| Formula | Symmetry | Theory | ρλ figure of merit along the worst transport axis [×10⁻¹⁶ Ω m²] |
|---|---|---|---|
| ZrTi4FePd10 | P-3 | ML-DFT-r2SCAN | 27.4 |
| RhNi7 | Pmmm | ML-DFT-r2SCAN | 8.3 |
| Sn19In10Zn3Sc2 | Ibam | ML-DFT-r2SCAN | 24.8 |
| Ru5Nb2TaB2 | P4/mbm | ML-DFT-r2SCAN | 124 |
| Li6Hg3In | P21/m | ML-DFT-r2SCAN | 22.6 |
| ordered Ca2In0.5Ga0.5 | Pccm | ML-r²SCAN+rVV10 | 90 |
| TiTaC2 | R-3m | ML-DFT-r2SCAN | 9.3 |
| ZnPd12Ni3 | P4/mmm | ML-DFT-r2SCAN | 10.2 |